Output of a DFT surrogate for real and hypothetical materials:

With ML-HSE, we obtain for NaSc3Se4 (space group R-3m) a predicted band gap of 0.00 eV.